Machine-learning estimates, not calculations

| Crystal | Symmetry | Case | Functional | Result |
|---|---|---|---|---|
| Co | P63/mmc | substitutional Ni on the Co sublattice diffusing with a Co vacancy, hcp | ML-r2SCAN | rate-limiting migration barrier 0.81 eV |
| zinc-blende ZnSe | - | Zr on Zn moving with a neighbouring V_Zn carrying total charge 0 | surrogate HSE06 | kinetic barrier to long-range diffusion 1.66 eV |
| Ga2O3 | C2/m | interstitial Cr atoms carrying total charge +1, β-phase | estimated r2SCAN | migration barrier 0.34 eV |
| ZrO2 | P42/nmc | Te_int in charge state +4, tetragonal | ML-r2SCAN | migration barrier 2.24 eV |
| zinc-blende BAs | - | interstitial Be atoms [+2] | ML-predicted r2SCAN | energy barrier for diffusion (excluding formation) 1.11 eV |
| BeO | P63mc | Ru_int in charge state +1, wurtzite | ML-r2SCAN | kinetic barrier to long-range diffusion 1.21 eV |
| MoS2 | P63/mmc | Ru on interstitial sites, q = +4, bulk 2H | surrogate r2SCAN | rate-limiting migration barrier 1.5 eV |
| zinc-blende GaAs | - | +3 state of Fe_int | surrogate HSE06 | kinetic barrier to long-range diffusion 1.03 eV |
| Si | Fd-3m | migration of interstitial Re, diamond-cubic, charge 0 | estimated r2SCAN | migration enthalpy 1.16 eV |
| fcc Rh | - | Cd on Rh moving with a neighbouring V_Rh | estimated r2SCAN | long-range migration barrier 1.91 eV |
| 3C-SiC | - | N_Si–V_Si pair carrying total charge +2 | ML-estimated HSE06 | activation energy for migration 6.9 eV |
| GaN | - | Ni in interstitial configuration, q = +1, wurtzite | ML-r2SCAN | migration enthalpy 0.75 eV |